Q: What does ML-r2SCAN+rVV10 give for a hafnium nitride (100) contact to phosphorene monolayer?
A: The unrelaxed work of separation is 1.82 J/m².